Predictions of a model fitted to DFT for possibly hypothetical materials (not calculations).

## KTcAgAu3Cl12 (#6)
ML-hybrid DFT (HSE06) results
estimated band-gap energy: 0.66 eV

## VNb7Si8O32 (#121)
ML-hybrid DFT (HSE06) results
estimated band-gap energy: 1.29 eV

## CaMgAs4O12 (#47)
ML-hybrid DFT (HSE06) results
estimated band-gap energy: 2.68 eV

## Sc2Cr3S12 (P321)
ML-hybrid DFT (HSE06) results
estimated band-gap energy: 0.59 eV

## HO (Pnnm)
ML-GW (G0W0@r2SCAN) results
estimated band-gap energy: 7.94 eV

## ZnBe2Te3 (#9)
ML-hybrid DFT (HSE06) results
estimated band-gap energy: 2.68 eV

## La3SiN (#221)
ML-hybrid DFT (HSE06) results
estimated band-gap energy: 0.00 eV

## BaLa2O4 (I-42d)
ML-hybrid DFT (HSE06) results
estimated band-gap energy: 4.96 eV

## LaPt2GeAs (#174)
ML-hybrid DFT (HSE06) results
estimated band-gap energy: 0.00 eV

## LiMgNbO4 (#95)
ML-DD-RSH-CAM with spin-orbit coupling results
estimated band-gap energy: 7.16 eV

## PbDy2Te4 (#10)
ML-hybrid DFT (HSE06) results
remark: 4f levels left out
estimated band-gap energy: 1.62 eV

## Cs12Mn11GeBi12Se36 (#8)
ML-hybrid DFT (HSE06) results
estimated band-gap energy: 1.54 eV

## HfTaNb2 (P4/mmm)
ML-hybrid DFT (HSE06) results
estimated band-gap energy: 0.00 eV

## TiSnO4 (#14)
ML-hybrid DFT (HSE06) results
estimated band-gap energy: 3.55 eV

## SrMnTiO4 (#57)
ML-hybrid DFT (HSE06) results
estimated band-gap energy: 3.17 eV

## Ba2CoTaO6 (#71)
ML-hybrid DFT (HSE06) results
estimated band-gap energy: 2.64 eV

## Sr5Ga2As6 (#55)
ML-hybrid DFT (HSE06) results
estimated band-gap energy: 0.54 eV

## Ba2Pd5As4 (#69)
ML-hybrid DFT (HSE06) results
estimated band-gap energy: 0.00 eV

## PdTiRuSi (#1)
ML-hybrid DFT (HSE06) results
estimated band-gap energy: 0.10 eV

## KLiPuSe3 (#63)
ML-hybrid DFT (HSE06) results
estimated band-gap energy: 1.20 eV

## Ba3Co3CuW3O19 (#5)
ML-hybrid DFT (HSE06) results
estimated band-gap energy: 2.27 eV

## PbPtO3 (#148)
ML-HSE06+D3 results
estimated band-gap energy: 2.58 eV

## KS9 (P21)
ML-hybrid DFT (HSE06) results
estimated band-gap energy: 2.63 eV

## Sr2TeBr2 (#164)
ML-hybrid DFT (HSE06) results
estimated band-gap energy: 3.72 eV